1. GaAs/Al0.6875In0.3125As heterostructure (substrate: GaSb(001)): ML-HSE06 + SOC (remark: this method failed a lab check) valence band offset (GaAs relative to In0.3125Al0.6875As) 0.45 eV
2. GaSb0.875As0.125/AlSb heterostructure (substrate: AlSb(110)): ML-HSE06 + SOC (remark: this method failed a lab check) valence band offset (GaAs0.125Sb0.875 relative to AlSb) 0.47 eV